crystal & symmetry & case & method & remark & result \\
\hline
monoclinic Cs5Te6HPdPb4 & C2 & - & ML-hybrid DFT (HSE06) & - & predicted band gap 1.4 eV \\
tetragonal TaPO4 & I4_1/amd & interstitial C (C_i) & an ML model of the study of a defect (r2SCAN, against HSE06's band edges) & further charges may be stable & defect's formation energy in mid-gap, under the growth that favours it 5.0 eV \\
Tb(NO3)3 & P21/c & - & ML-r2SCAN+rVV10 & - & electron effective mass 4 m_e \\
non-crystalline Si0.64Sr0.36O0.688N0.635 & - & - & ML-r2SCAN+rVV10 & a learned potential made the glass & density 3.5 g/cm³ \\